Values estimated by a neural network (not first-principles results)

We ran ML-r2SCAN with HSE06 band edges on C(N) in Sr3GaN3 (Pnma, No. 62) (in the growth regime where the defect forms most readily) (remark: further charges may be stable) and found that its formation energy with Fermi level in mid gap is 2.86 eV.
When the (010) surface of BaAgSnPbF12 (P-1, No. 2) (from the bulk band edges) is calculated with ML-r2SCAN, the ionization potential is 8.84 eV.
We ran ML-r2SCAN on PbMgS2 (Ima2, No. 46) and found that its mean lattice thermal conductivity with one isotope of each element at 300 K by the Boltzmann equation in r2SCAN is 1.48 W/(m K).
When Pnna SnWO4(010) on Imma Zn2SnO4(101) [spinel (111)] is calculated with ML-r2SCAN+rVV10 (remark: this method failed a lab check), the work of separation is 1.29 J/m².